Neural-network predictions for known or invented materials (not calculations)

## orthorhombic lithium platinum bromide Li2PtBr5 (Cmcm, no. 63)
ML-r²SCAN+rVV10 results
estimated band gap: 0.00 eV

## orthorhombic Ca2GeO3 (Cmce, no. 64)
ML-r²SCAN+rVV10 results
estimated band gap: 2.23 eV

## TmMn4Al8 (I4/mmm)
ML-r2SCAN results
Drude plasma energy ħΩ_p: 2.74 eV

## monoclinic lithium niobium oxide Li3NbO3 (C2/m, no. 12)
ML-r2SCAN results
formation enthalpy: -2.26 eV/atom

## orthorhombic cobalt indium tantalum nitride Co2InTaN4(110) (Pmn2_1, no. 31), from the bulk band edges
ML-r2SCAN results
ionization potential (IP): 4.65 eV

## orthorhombic calcium yttrium germanide CaYGe2 (Cmcm, no. 63)
ML-r2SCAN results
Drude plasma energy ħΩ_p: 2.84 eV

## tetragonal ScCo2Al4 intermetallic (I4/mmm, no. 139), (116) surface plane
ML-r2SCAN results
surface energy γ: 1.84 J m-2

## amorphous Fe73Si10B17
ML-r2SCAN results
remark: a learned potential made the glass
volumetric mass density: 7.04 g/cc

## Pt3In on c-BN(110)
ML-r²SCAN with HSE06 band edges results
remark: this method failed a lab check
barrier height Φ_Bn: 2.76 eV

## rhombohedral gallium aluminum antimonide GaAlSb2 (R3m, no. 160), aluminum vacancy (V_Al), at the allowed chemical potentials that minimize its formation energy
ML-r²SCAN+rVV10 with HSE06 band edges results
remark: further charges may be stable
defect formation energy at mid-gap: 2.09 eV

## monoclinic Zn2AsF (P2_1/c, no. 14), chlorine-for-fluorine substitution (Cl_F)
ML-r²SCAN+rVV10 with HSE06 band edges results
remark: further charges may be stable
(0/-) defect level above the top of the valence band: 1.38 eV

## trivanadium silicide deposited on gallium antimonide (110)
ML-r2SCAN results
specific interface energy γ_i: 1.15 J m-2

## LaOsAl (Imma), (100) surface
ML-r2SCAN results
surface energy γ: 1.15 J m-2

## titanium nitride (100) [Fm-3m] deposited on hafnium oxide (001) [P4_2/nmc]
ML-r²SCAN+rVV10 with HSE06 band edges results
remark: this method failed a lab check
barrier height Φ_Bn: 1.24 eV

## monoclinic barium copper tantalum sulfide BaCuTaS4 (P2_1/m, no. 11)
ML-r2SCAN results
formation enthalpy: -1.36 eV/atom

## Hf3SnC2 (P63/mmc)
ML-HSE06 results
estimated band gap: 0.00 eV